Task: estimate the ML-HSE06 result for N substituting for Se in ZnBe₂Se₃ (space group Cc) (remark: further charges may be stable).
Answer: (0/−) CTL above the VBM 0.09 eV

Q: What does ML-HSE06 give for Sr on O's site in BiAlO3 (space group R3c) (remark: further charges may be stable)?
A: The (0/−) CTL above the VBM is 3.41 eV.

Q: What does ML-HSE06 give for C on N's site in InGa3N4 (space group P3m1) (remark: further charges may be stable)?
A: The (0/−) CTL above the VBM is 0.51 eV.

Q: What does ML-r²SCAN+rVV10 with HSE06 band edges give for Li substituting for Cd in chalcopyrite CdSiSb₂ (remark: further charges may be stable)?
A: The (0/−) CTL above the VBM is 0.01 eV.

Task: estimate the ML-r²SCAN+rVV10 with HSE06 band edges result for Ce substituting for Hf in HfSe₂ (space group P3̄m1) (remark: further charges may be stable).
Answer: (0/−) CTL above the VBM 0.88 eV

Task: estimate the ML-r²SCAN with HSE06 band edges result for Ni on Ag's site in YAg2GaS4 (space group P1) (remark: further charges may be stable).
Answer: (0/−) CTL above the VBM 1.72 eV

Q: What does ML-HSE06 give for N substituting for O in β-CaB₄O₇ (remark: further charges may be stable)?
A: The (0/−) CTL above the VBM is 2.32 eV.

Task: estimate the ML-r²SCAN with HSE06 band edges result for a Lu-on-Ca antisite in CaLu₂O(BO₃)₂ (space group R3̄c) (remark: further charges may be stable).
Answer: (0/−) CTL above the VBM 5.76 eV

Q: What does ML-DD-RSH-CAM give for H on O's site in C12H14N2OS (space group P-1) (remark: further charges may be stable)?
A: The (0/−) CTL above the VBM is 3.97 eV.

Q: What does ML-HSE06 give for Li on Ca's site in Ca2SiO4 (space group P21/c) (remark: further charges may be stable)?
A: The (0/−) CTL above the VBM is 0.77 eV.

Q: What does ML-DD-RSH-CAM give for a S-on-Ge antisite in GeS₂ (space group I4₁/acd) (remark: further charges may be stable)?
A: The (0/−) CTL above the VBM is 2.52 eV.

Q: What does ML-HSE06 give for a Si-on-N antisite in TiZn₁₂Si₅N₁₆ (space group Pbcm) (remark: further charges may be stable)?
A: The (0/−) CTL above the VBM is 2.12 eV.